# Properties predicted by machine learning for real and hypothetical materials

Q: What does ML-r2SCAN meta-GGA give for Rb3InAsPSe8 (space group C2/c, monoclinic)?
A: The electronic permittivity is 4.87.

Task: estimate the ML-HSE06 hybrid DFT result for ZnSr2F6 (space group R3, rhombohedral).
Answer: electronic permittivity 2.14

Q: What does ML-r2SCAN and HSE06 give for Pb2La2Zn2Ti2O11 (space group P4/mmm, tetragonal)?
A: The electronic permittivity is 5.31.

Q: What does ML-HSE06 hybrid DFT give for TlReF6 (space group R-3, rhombohedral)?
A: The electronic permittivity is 2.58.

Q: What does ML-r2SCAN meta-GGA give for NaLiU2Al2O10 (space group Pbcm)?
A: The electronic permittivity is 3.66.

Task: estimate the ML-HSE06 hybrid DFT result for ThTi2O6 (space group Pbcn, orthorhombic).
Answer: electronic permittivity 4.91

Task: estimate the ML-HSE06 hybrid DFT result for Nd4MgZnNi2O12 (space group P3m1).
Answer: electronic permittivity 6.01

Task: estimate the ML-r2SCAN+U+rVV10 and HSE06 result for MnF4 (space group P2_1/c, monoclinic).
Answer: electronic permittivity 2.72

Task: estimate the ML-HSE06 hybrid DFT result for CuMg2(VO4)2 (space group P-1, triclinic).
Answer: electronic permittivity 3.71

Task: estimate the ML-r2SCAN meta-GGA result for Ca3Mg5Se8 (space group R-3m, rhombohedral).
Answer: electronic permittivity by r2SCAN 5.57

Q: What does ML-r2SCAN meta-GGA give for AlZrTaO6 (space group C2/c, monoclinic)?
A: The electronic permittivity by r2SCAN is 4.59.

Q: What does ML-HSE06 hybrid DFT give for MoOBr4 (space group I4, tetragonal)?
A: The electronic permittivity is 5.74.

Task: estimate the ML-HSE06 hybrid DFT result for Mn2VF6 (space group P4_2/mnm, tetragonal).
Answer: electronic permittivity 2.32

Q: What does ML-HSE06 hybrid DFT give for Ba4(CN2)N2 (space group Pnma)?
A: The electronic permittivity is 5.09.

Task: estimate the ML-r2SCAN meta-GGA result for Ca3SiO5 (space group P4/ncc).
Answer: electronic permittivity 3.13

Task: estimate the ML-HSE06 hybrid DFT result for Cu2MgWO6 (space group R3, rhombohedral).
Answer: electronic permittivity 4.84

Task: estimate the ML-r2SCAN meta-GGA result for Ti3S4O2 (space group P-4).
Answer: electronic permittivity by r2SCAN 10.9

Task: estimate the ML-r2SCAN meta-GGA result for BaNiCu2Se2Cl2 (space group P4mm, tetragonal).
Answer: electronic permittivity 7.98

Q: What does ML-HSE06 hybrid DFT give for Ba3MgRhO6 (space group R-3c, rhombohedral)?
A: The electronic permittivity is 4.56.

Q: What does ML-HSE06 hybrid DFT give for Cd2(SO4)F2 (space group C2/m, monoclinic)?
A: The electronic permittivity is 2.58.

Task: estimate the ML-r2SCANh result for NaTaO3 (space group R-3c, rhombohedral).
Answer: electronic permittivity 4.43

Q: What does ML-HSE06, on the structure from r2SCAN give for BaZnO2 (space group Pnma, orthorhombic)?
A: The electronic permittivity in HSE06 is 3.76.

Task: estimate the ML-HSE06 hybrid DFT result for HoAgS2 (space group P2_1/c, monoclinic).
Answer: electronic permittivity 6.75

Task: estimate the ML-r2SCAN meta-GGA result for BRhS3O7F9 (space group P21).
Answer: electronic permittivity by r2SCAN 2.39